A fitted model's guesses for real and hypothetical materials

TiAl3 on AlAs(001)
functional: ML-DFT (r2SCAN)
energy per unit interface area: 1.12 J m-2

Er5Ga3/N-terminated diamond(001) stack
functional: ML-DFT (r2SCAN)
energy per unit interface area: 1.09 J m-2

Y3Si5/InAlP2(001) stack
functional: ML-DFT (r2SCAN)
energy per unit interface area: -0.20 J m-2

SrSi on ZnO(0001)
functional: ML-DFT (r2SCAN)
energy per unit interface area: -2.70 J m-2